| compound | theory | remark | density [g/cm³] |
|---|---|---|---|
| amorphous boron aluminum oxide (B$_{0.79}$Al$_{0.21}$O$_{1.5}$) | ML-r²SCAN+rVV10 | a learned potential made the glass | 2.0 |